Estimates, from a fitted model

# ML-estimated refractive index; ML-estimated bulk modulus [GPa]; ML-estimated Debye temperature [K]; ML-estimated band gap [eV]; ML-estimated atomic volume [Å^3]
K4Sm3EuMnF18 = 1.46, 57, 309, 4.44, 15.14
Sr0.05Ba0.95CaB2O5 = 1.69, 74, 392, 5.70, 13.12
Dy2Ce2O7 = 2.22, 171, 422, 3.29, 13.92
Gd1.6Lu0.4O3 = 1.97, 139, 371, 5.45, 15.32
Rb3NaSe2O8 = 1.55, 29.3, 263, 5.30, 17.35
Ca3Ga2H12O12 = 1.62, 52, 459, 5.66, 9.05
Tl2Mn2(SeO4)3 = 1.87, 38.0, 240, 3.02, 15.17
TiTl2CoAs2F18 = 1.51, 18.7, 204, 3.28, 15.61